ML-r²SCAN+rVV10 with HSE06 band edges gives platinum diselenide monolayer on a titanium ditelluride electrode (remark: this method failed a lab check) an n-type SBH of 0.89 eV.